a-Te0.59Ge0.2Se0.14S0.07
functional: ML-r2SCAN+rVV10
remark: a learned potential made the glass
mass density ρm: 5.05 g/cm^3

Sn5Zn12Si7N24 (space group P1), substitutional aluminum on the silicon site (AlSi)
functional: an ML model of the study of a defect (r2SCAN+rVV10, against HSE06's band edges, with one trapped carrier's self-interaction removed)
remark: further charges may be stable
defect formation energy (DFE) with EF at the center of the band gap, under defect-favoring growth conditions: 0.47 eV

P6/mmm TiB2(10-12) on P213 RuSi(100)
functional: ML-r2SCAN+rVV10 with HSE06 band edges
remark: this method failed a lab check
electron Schottky barrier: 0.38 eV

ZnScO4B (space group Pnma)
functional: ML-r2SCAN
ε(0): 13.6

a-Sr0.77Al0.23O1.11
functional: ML-r2SCAN+rVV10
remark: a learned potential made the glass
Young's modulus: 61 GPa

Ti16Sc12Ge8C35N5 (space group P-3m1)
functional: ML-PBEsol
electrical resistivity at 300 K: 27.7 μΩ·cm

AlIn3P4 (space group P-43m), phosphorus antisite on the aluminum site (PAl)
functional: ML-r2SCAN+rVV10 with HSE06 band edges
remark: further charges may be stable
(+1/0) donor level above the valence band: 1.26 eV

LaxY1−xScO3 (x = 0.5)/barium stannate heterostructure, (001) orientation, at the in-plane lattice constant of PrScO3
functional: an ML model of a dielectric-dependent hybrid+SOC
remark: this method failed a lab check
electron barrier from the first layer into the second layer: -3.38 eV

N2H8ZnF4 (space group P2_1/c)
functional: ML-HSE06
clamped-ion dielectric permittivity ε(∞): 2.20

ZnMnFe2(100) surface (space group Fm-3m)
functional: ML-RPBE
O adsorption energy (RPBE): -0.91 eV

OsTlNaCl6 (space group C2)
functional: ML-HSE06
clamped-ion dielectric permittivity ε(∞): 3.65

InAlAs2(001) with an Ag3In overlayer
functional: ML-r2SCAN
interface energy per unit area: 0.65 J/m^2

a-Hf0.47Si0.32Nb0.21O2.1
functional: ML-r2SCAN with HSE06's shift
remark: a learned potential made the glass; this method failed a lab check
estimated Tauc bandgap Eg: 4.54 eV

Be5Zn2O7 (space group C2), substitutional lithium on the zinc site (LiZn)
functional: ML-HSE06
remark: further charges may be stable
(0/−1) acceptor level above the valence band: 0.59 eV

BeGeAs2 (space group Pna2_1)
functional: ML-r2SCANh
remark: without LO-TO splitting
highest phonon wavenumber at q = 0 (without LO–TO splitting): 549 cm^-1

MgRu/amorphous hafnium oxide interface
functional: ML-r2SCAN
remark: a learned potential made the glass; this method failed a lab check
effective metal work function: 3.37 eV

a-Te0.48Sb0.43Ge0.09
functional: ML-r2SCAN with HSE06's shift
remark: a learned potential made the glass; this method failed a lab check
estimated Tauc bandgap Eg: 0.49 eV

CaGa11Ge3Rh4 (space group Cmc2_1)
functional: ML-r2SCAN
ωp: 3.00 eV

indium phosphide (110) with a PtSn overlayer
functional: ML-r2SCAN
interface energy per unit area: 0.72 J/m^2

CdAs (space group P2_1/c), temperature: 300
functional: ML-r2SCAN
lattice contribution to the thermal conductivity at 300 K (directional average, single isotope per element, r2SCAN + BTE): 1.74 W/(m·K)

Sr6ScAl(BO3)6 (space group R-3), Rh on O's site
functional: ML-r2SCAN with HSE06 band edges
remark: further charges may be stable
(+1/0) donor level above the valence band: 2.67 eV

I-42d ZnSnP2(100) on P63/mmc BN(0001)
functional: ML-r2SCAN+rVV10 with HSE06 band edges
hole barrier from the film into the substrate: 1.16 eV

a-Ga0.42In0.29Zn0.18Sn0.11O1.47
functional: ML-r2SCAN+rVV10
remark: a learned potential made the glass
formation energy per atom (E_form): -1.84 eV atom⁻¹

Ba2YTaO6 (barium yttrium tantalate) (space group P2_1/c), (10-1) facet, from the bulk band edges
functional: ML-HSE06
E_vac − E_VBM: 6.68 eV

bilayer ScP3
functional: ML-r2SCAN+rVV10
remark: this method failed a lab check
interfacial work of separation: 0.387 J/m^2

Sn16ZnCa7O40 (space group P1)
functional: ML-HSE06
estimated VBM–CBM gap: 3.72 eV

corundum-type gallium oxide (11−20) with a beryllium(0001) overlayer
functional: ML-r2SCAN+rVV10
remark: this method failed a lab check
ideal work of separation (W_sep): 1.81 J/m^2

ScB12 on GaP(001)
functional: ML-r2SCAN
interface energy per unit area: 1.37 J/m^2

Sr2Si (distrontium silicide) (space group Pnma), substitutional lanthanum on the strontium site (LaSr)
functional: ML-HSE06
remark: further charges may be stable
(+1/0) donor level above the valence band: 0.80 eV

MgHfB2O6 (space group R-3)
functional: ML-r2SCAN+U, with HSE06's ε∞
ε(0): 10.8

Cl (elemental chlorine) (space group Cmce)
functional: ML-r2SCAN+rVV10
valence-band hole effective mass: 2.65 m_e

Tc2Ga2Mg2O9 (space group P-3c1)
functional: ML-r2SCAN
ε(0): 14.5